| Compound | Symmetry | Theory | Transverse sound speed [km/s] |
|---|---|---|---|
| NaDyTi2O6 | #47 | ML-r²SCAN | 4.23 |
| MgNiZn2 | #63 | ML-r²SCAN | 2.34 |
| Ba3Te4SO18 | Pmna | ML-r²SCAN | 2.35 |
| CaPb6In2 | #148 | ML-r²SCAN | 0.960 |
| La28Dy11In27Si11 | #129 | ML-r²SCAN | 2.21 |
| Y3Sn | #139 | ML-r²SCAN | 2.46 |
| Ca4Pt8P7 | #11 | ML-r²SCAN | 1.88 |
| Ra3SrSb2O9 | #8 | ML-r²SCAN | 2.34 |
| CoSb(PO4)2 | P21/m | ML-r2SCAN+U | 2.95 |
| BaFe2O6 | #193 | ML-r²SCAN | 3.03 |
| Ac6SiS5 | #15 | ML-r²SCAN | 2.31 |
| Ta2Al9Ga3Sb2 | P4/mmm | ML-r²SCAN | 2.76 |
| Y3CuIn2 | #26 | ML-r²SCAN | 2.26 |
| Al3Rh2Si4 | #21 | ML-r²SCAN | 3.77 |
| SrScRhS4 | #14 | ML-r2SCAN+rVV10 | 2.96 |
| Al12Zn3Sn8Pt14 | #1 | ML-r²SCAN | 2.10 |